Surrogate-model predictions

alpha-SnO (P4/nmm), Sc at a Sn site beside F at an O site
functional: surrogate HSE06
defect-pair binding energy for F_O(+1) + Sc_Sn(-1) → F_O–Sc_Sn(0): 0.43 eV

4H-SiC, complex of O replacing a C atom and a K interstitial
functional: ML-estimated HSE06
fixed-charge binding energy (q = +1): 1.03 eV

zinc-blende GaSb, P replacing a Sb atom paired with an extra, interstitial H atom
functional: estimated HSE06
defect-pair binding energy for P_Sb(0) + H_i(-1) → P_Sb–H_i(-1): 0.67 eV

α-quartz SiO2, Na_i-O_i complex
functional: ML-estimated HSE06
neutral-state association energy: 4.86 eV